Estimates from a network trained on simulations for materials that may not exist

compound  method  remark  work of separation [J/m²]
Li2O(111) (antifluorite structure) with a TiN(001) overlayer  ML-r2SCAN+rVV10  this method failed a lab check  0.74
TaSi2(10−11) (C40 structure) with a Pd(111) overlayer  ML-r2SCAN+rVV10  this method failed a lab check  4.38